Estimated by a model fitted to DFT

{"compound": "zinc-blende ZnTe", "system": "vacancy of Te next to interstitial F", "method": "surrogate HSE06", "E_B (neutral) [eV]": 1.48}